Q: What does ML-r²SCAN give for lithium neodymium tetraphosphate (#15)?
A: The vibrational free energy (600 K) is 6 meV/atom.

Task: estimate the ML-r²SCAN result for In5Al2 (#2).
Answer: daylight through a 10 nm film 12 %